Approximate values from a learned model for known or invented materials.

compound, symmetry, functional, bulk modulus −V(∂P/∂V) [GPa]
tetragonal MnCo₄Mg₃, I-42d, ML-r2SCAN meta-GGA, 89
orthorhombic Ca₂CuAu, Amm2, ML-r2SCAN meta-GGA, 45
tetragonal LaCu₄Al₈, I4/mmm, ML-r2SCAN meta-GGA, 108
triclinic Mg₂Si₄HgAs₄O₂₀, P-1, ML-r2SCAN meta-GGA, 68
Cs2PdI6, Fm-3m, ML-r2SCAN+rVV10, 15
Zr5NiN4, P4/mmm, ML-r2SCAN meta-GGA, 220
tetragonal ZrVGe, I4/mmm, ML-r2SCAN meta-GGA, 136
orthorhombic Ca₃Mg₉Sc₂Pt₃F, Pca2₁, ML-r2SCAN meta-GGA, 56
orthorhombic VYNi₂Ge₄, Amm2, ML-r2SCAN meta-GGA, 117
hexagonal Al₆WBi₂, P-62m, ML-r2SCAN meta-GGA, 66
orthorhombic BaAu₂GeSe₄, C222₁, ML-r2SCAN+rVV10, 31
trigonal Co₁₂CuS₃, P-3m1, ML-r2SCAN meta-GGA, 134